Estimates only: a machine-learned model predicted what each named method would give, and no value below is a calculation or measurement. Some random noise has been added.

The entry for substitutional Mg on the Si site at the junction of Lu and Si(001) (remark: an idealized interface) records the ML-estimated r2SCAN dopant segregation energy as about -2.4 eV.
For reference, the ML-estimated r2SCAN+rVV10 relaxed separation work (lower of the values for leaving the impurity on the film or on the substrate) for a layer of Sn(100) on a substrate of B-ended ScB2(0001) (aluminium diboride structure) with a sheet density of 7.2e14 O atoms per cm² sandwiched between them (remark: this method has passed no lab check, and failed one on pairs that react) is 0.7 J/m².
System: rhombohedral trifluoride-type AlF3(01-12) covered first with an amount of Cl equivalent to 1/3 ML and then with Al3Sc(111) (remark: this method failed a lab check: a work of adhesion's change between two substrates); functional: ML-estimated r2SCAN+rVV10; relaxed work of adhesion: 0.5 J/m².
In the case of the interface between Au(001) and ReB2(10-10) (rhenium diboride structure) containing 4.6e14 Cl atoms per square centimetre (remark: this method has passed no lab check, and failed one on pairs that react), the relaxed work of separation from ML-estimated r2SCAN+rVV10 is 1.3 J/m².
The short answer is that the ML-estimated r2SCAN relaxed work of separation (impurity left on the energetically preferred surface) for TiN(001) in contact with ZrO2(100) (polar orthorhombic hafnia structure) across an interface containing S at a coverage of 0.46 ML (remark: not checked against measurements) is 0.10 J/m2.
In ML-estimated HSE06, the defect-pair binding energy (all species neutral, positive for attraction) associated with SiC (F-43m) containing a single Br atom replacing C and a vacancy left by a missing C atom as nearest neighbours is 2.9 eV.
For a system consisting of Tl(0001) bonded to OsB2(110) (ruthenium diboride structure) with S impurities at 8.2e14 cm⁻² in between (remark: this method has passed no lab check, and failed one on pairs that react), the ML-estimated r2SCAN+rVV10 impurity-modified work of separation is 0.92 J/m².
When an interface between RhGe (MnP type) and SiGe(110) containing Be at a site normally held by Si (remark: an idealized interface) is treated with ML-estimated r2SCAN, the segregation energy is -0.9 eV.
Evaluating the segregation energy per dopant atom for one Zr atom in an interstitial position in the interfacial region of Al/SiGe(110) (remark: an idealized interface) with ML-estimated r2SCAN gives about -1.68 eV.
ML-estimated HSE06 | Be at a site normally held by Zr and interstitial C in adjacent positions in the ZrSiO4 (I41/amd) lattice | pair binding energy (neutral charge states, negative if unbound) | 5.0 eV
ML-estimated r2SCAN predicts the dopant segregation energy (best interface site relative to the semiconductor interior, negative if the interface is preferred) for Bi at a site normally held by Si at an interface site in the Na/SiGe(001) stack (remark: an idealized interface) to be -1.1 eV.
Modelling the nearest-neighbour pair of the W interstitial and the Mn_B substitutional defect in BN (P63/mmc) (remark: all defects neutral) with ML-estimated HSE06, one finds that the defect-pair binding energy is about 1.50 eV.
In the case of germanium containing substitutional Te and the Ag_i defect as nearest neighbours, the pairing energy (isolated neutral defects minus neutral pair, positive if bound) from ML-estimated HSE06 is about 0.3 eV.
What does ML-estimated HSE06 give for the defect-defect binding energy of the 1NN complex of a single C interstitial with the Pt interstitial in zinc-blende ZnS (remark: all defects neutral)? about 2.80 eV.
Result for substitutional Cd on the Ga site with Cd substituting for Ga as its nearest neighbour in wurtzite GaN, ML-estimated HSE06 level, neutral binding energy (referenced to the two isolated neutral defects, positive if pairing is favoured): 1.1 eV.
In this work, the neutral complex binding energy for the nearest-neighbour configuration of substitutional Sc on the Al site and the Ti_i defect in α-Al2O3 at the ML-estimated HSE06 level is about 1.2 eV.
With exchange and correlation described by ML-estimated r2SCAN, the interfacial work of separation for Cr(110)/rock salt-type TaC(110) with a sheet density of 4.8e14 C atoms per cm² between film and substrate (remark: not checked against measurements) is about 4.48 J/m².
Going by ML-estimated HSE06, the total binding energy (fully separated minus clustered, neutral charge states throughout) for a vacancy whose nearest neighbours include one B and two Al in Ge (Fd-3m) should be 1.14 eV.
